Rb2AgNbS4 in Fddd, Sr on Rb's site
functional: ML-DD-RSH-CAM
remark: further charges may be stable
donor level (1+/0) above Ev: 3.06 eV

β-Lu2O3/β-Al1.5Ga0.5O3 on β-Al1.25Ga0.75O3(010)
functional: an ML model of a dielectric-dependent hybrid + SOC
remark: this method failed a lab check
conduction band discontinuity ΔEc (positive if higher in the second layer): -0.01 eV

TaMo2B2 in P4/mbm
functional: ML-r²SCAN
heat of formation: -0.57 eV per atom

Cs2LiGe2SbSe in P2/m
functional: ML-r²SCAN+rVV10, averaged at 300 K
direction-averaged hole mass: 0.63 m₀